Machine-learning estimates, not calculations

- I-42d ZnCN2(110) on Ibam Ba2ZnAs2(110): surrogate r²SCAN+rVV10 work of separation 0.73 J/m²
- Ag(111)/shcherbinaite-structured V2O5(001) interface: surrogate r²SCAN+rVV10 (remark: this method failed a lab check: a work of adhesion's change between two substrates) work of separation 0.82 J/m²
- P6_3/mmc Re(10-10) on P6_3/mmc Co(10-10): surrogate r²SCAN+rVV10 work of separation 4.35 J/m²
- Pt(111)/rock salt-structured TiC(110) interface: surrogate r²SCAN+rVV10 (remark: this method has passed no lab check, and failed one on pairs that react) work of separation 4.98 J/m²
- P6/mmm YGa2(0001) on Im-3m W(110): surrogate r²SCAN+rVV10 work of separation 3.62 J/m²
- Pm-3m Ni3Ge(111) on P6_3/mmc NiSb(0001): surrogate r²SCAN+rVV10 work of separation 3.45 J/m²
- Pm-3m HoHg(111) on P6_3/mmc Ti2InN(0001): surrogate r²SCAN+rVV10 work of separation 3.06 J/m²
- P31c Si3N4(10-10) on P21/c Sr2B2O5(001): surrogate r²SCAN+rVV10 work of separation 2.35 J/m²
- Fm-3m Ag(100) on R-3m RbHoS2(10-14): surrogate r²SCAN+rVV10 (remark: this method failed a lab check: work of separation) work of separation 0.83 J/m²
- Pm-3m ScAl3(110) on Fm-3m Na2Se(110): surrogate r²SCAN+rVV10 (remark: this method failed a lab check: work of separation) work of separation 0.85 J/m²
- Fm-3m Co2MnSi(110) on Cmcm LaRh(001): surrogate r²SCAN+rVV10 work of separation 2.8 J/m²
- Im-3m W(111) on F-43m CuCl(110): surrogate r²SCAN+rVV10 (remark: this method failed a lab check: work of separation) work of separation 2.62 J/m²
- Pnnm PtGe2(110) on P-3m1 ZrTe2(0001): surrogate r²SCAN+rVV10 work of separation 0.38 J/m²
- Pmmm KAuO2(011) on Pmc2_1 ScAlN2(010) [wurtzite (10-10)]: surrogate r²SCAN+rVV10 work of separation 1.04 J/m²
- Fm-3m GdSb(100) on P6_3/m Si3N4(11-20): surrogate r²SCAN+rVV10 (remark: this method failed a lab check: work of separation) work of separation 2.02 J/m²
- Ag(001)/wolframite-structured ZnWO4(010) interface: surrogate r²SCAN+rVV10 (remark: this method failed a lab check: a work of adhesion's change between two substrates) work of separation 0.69 J/m²